Values estimated by a neural network for materials that may not exist (not first-principles results):

With ML-r2SCAN+rVV10, we obtain for Pd2RhTe6 [P-31m, #162] an ε2^inter(0.5 eV) of 52.